Estimates from a network trained on simulations for real and hypothetical materials

Formula & Symmetry & Case & Method & Monoisotopic lattice thermal conductivity [W/m-K] \\
\hline
Ge2TeSe2 & Cc & at 300 K & ML-r²SCAN+rVV10 & 0.5 \\